Values estimated by a neural network (not calculations)

- amorphous Al71Si18Ti11 oxide: ML-r²SCAN+rVV10 (remark: a learned potential made the glass) E 134 GPa
- amorphous Ge60S40: ML-r²SCAN+rVV10 (remark: a learned potential made the glass) E 48.2 GPa
- non-crystalline GeSbSeS (atomic ratio Ge:Sb:Se:S = 7:20:52:21): ML-r²SCAN+rVV10 (remark: a learned potential made the glass) E 16.7 GPa
- non-crystalline Te–Ti–Hf–O (23.7 at.% Te, 8 at.% Ti, 1.7 at.% Hf and 66.7 at.% O): ML-r²SCAN+rVV10 (remark: a learned potential made the glass) E 56 GPa
- a-FeCoMo (atomic ratio Fe:Co:Mo = 59:26:15): ML-r²SCAN (remark: a learned potential made the glass; the modulus is about 15% above a fully relaxed glass's) E 159 GPa
- non-crystalline Si–Al–Hf–O–N (21.3 at.% Si, 11.8 at.% Al, 3.7 at.% Hf, 54.4 at.% O and 8.9 at.% N): ML-r²SCAN+rVV10 (remark: a learned potential made the glass) E 111 GPa
- non-crystalline LaSbTeSe (atomic ratio La:Sb:Te:Se = 58:20:11:11): ML-r²SCAN+rVV10 (remark: a learned potential made the glass) E 46.0 GPa
- non-crystalline GeAsTe (atomic ratio Ge:As:Te = 26:34:40): ML-r²SCAN+rVV10 (remark: a learned potential made the glass) E 25.3 GPa
- non-crystalline ZrSiH (atomic ratio Zr:Si:H = 21:66:13, mass density 2.596 g cm⁻³): ML-r²SCAN+rVV10 (remark: a learned potential made the glass) E 133 GPa
- non-crystalline Mg–Nb–La–Ge–O (21.4 at.% Mg, 7.7 at.% Nb, 6.9 at.% La, 4.4 at.% Ge and 59.7 at.% O): ML-r²SCAN+rVV10 (remark: a learned potential made the glass) E 102 GPa
- a-FeTaTiP (atomic ratio Fe:Ta:Ti:P = 62:26:5:7): ML-r²SCAN (remark: a learned potential made the glass; the modulus is about 15% above a fully relaxed glass's) E 150 GPa
- non-crystalline SbTeS (atomic ratio Sb:Te:S = 36:10:54): ML-r²SCAN+rVV10 (remark: a learned potential made the glass) E 20.4 GPa